Surrogate-model predictions

silicon, 1NN complex of an interstitial Mn atom with a single H interstitial
functional: ML-HSE06
binding energy (positive if they attract) (between neutral defects): 2.22 eV

CdTe [F-43m], Cr_i(+3), zinc-blende
functional: surrogate HSE06
activation energy for migration: 0.99 eV

zircon, ZrSiO4, nearest-neighbor pair of Ti replacing a Zr atom and Ba substituting for Si
functional: ML-predicted HSE06
binding energy (positive if they attract) (between neutral defects): 1.13 eV

rutile GeO2 [P42/mnm], Sr-on-Ge substitution in the first coordination shell of one Cu atom in an interstitial position
functional: ML-estimated HSE06
remark: shallow levels aren't counted
E_C − ε(+1/0): 2.7 eV